Machine-learning estimates, not calculations

Formula	Method	Remark	Interfacial work of separation [J m-2]
fcc Au (100)/cubic KBr (100) junction	surrogate r2SCAN+rVV10	this method failed a lab check: work of separation	0.43
trigonal Ta₂C (0001)/orthorhombic CaSO₄ (001) junction	surrogate r2SCAN+rVV10	this method failed a lab check: work of separation	0.67
tetragonal ZrO₂ (101)/orthorhombic Rh₂S₃ (100) junction	surrogate r2SCAN+rVV10	-	0.74
rhombohedral PdCoO₂ (011̄2)/cubic LaPt₂ (111) junction	surrogate r2SCAN+rVV10	-	3.08
orthorhombic NbB (010)/monoclinic Ag₂SiS₃ (001) junction	surrogate r2SCAN+rVV10	this method failed a lab check: work of separation	2.11
Mo-terminated Mo₃Si (110) (A15 structure) with a Sr (001) overlayer	surrogate r2SCAN+rVV10	this method has passed no lab check, and failed one on pairs that react	2.28
P4/mcc TaTe4(100) on Pm-3m RuAl(100)	surrogate r2SCAN+rVV10	-	3.4
Fm-3m LaSe(100) on Fm-3m Au(100)	surrogate r2SCAN+rVV10	-	1.97
P42/mnm RuO2(110) on P212121 BeO2H2(001)	surrogate r2SCAN+rVV10	this method failed a lab check: work of separation	1.04
P42/mnm TaO2(110) on P4/mbm Hf3Si2(100)	surrogate r2SCAN+rVV10	-	3.56
monoclinic Nb₂O₅ (100)/wurtzite-derived Zn₂PN₃ (100) junction	surrogate r2SCAN+rVV10	-	1.75
orthorhombic V₂B₃ (010)/cubic CdTe (100) junction	surrogate r2SCAN+rVV10	this method failed a lab check: work of separation	1.97
antiperovskite Ti₃InN (100)/monoclinic As₂Se₃ (010) junction	surrogate r2SCAN+rVV10	this method failed a lab check: work of separation	2.5
La(001) on N-ended TaN(11−21) (ε-TaN structure)	surrogate r2SCAN+rVV10	this method has passed no lab check, and failed one on pairs that react	3.14
R-3m B13C2(01-15) on P-6m2 WC(10-11)	surrogate r2SCAN+rVV10	-	3.85
orthorhombic PtGe₂ (101)/tetragonal Sr₃Ti₂O₇ (001) junction	surrogate r2SCAN+rVV10	this method failed a lab check: work of separation	1.08
pyrite-type PtAs₂ (100)/orthorhombic RuP₂ (101) junction	surrogate r2SCAN+rVV10	-	3.03
Pmmn RuB2(001) on Pm-3m ScPt3(100)	surrogate r2SCAN+rVV10	-	4.14
orthorhombic Co₂Si (100)/monoclinic YNbO₄ (010) junction	surrogate r2SCAN+rVV10	this method failed a lab check: work of separation	1.57
hexagonal Mg (0001)/rhombohedral RbSmS₂ (0001) junction	surrogate r2SCAN+rVV10	this method failed a lab check: work of separation	0.19
trigonal MgCl₂ (0001)/rhombohedral RbNdSe₂ (0001) junction	surrogate r2SCAN+rVV10	-	0.18
P63/mmc AuSn(0001) on P-6m2 ZrTe(10-10)	surrogate r2SCAN+rVV10	-	1.1
anti-ThCr2Si2-type Gd₂BiO₂ (101)/hexagonal Ti (0001) junction	surrogate r2SCAN+rVV10	-	2.86
Pnma Nb2C(100) on I41/amd GdVO4(100)	surrogate r2SCAN+rVV10	this method failed a lab check: work of separation	1.96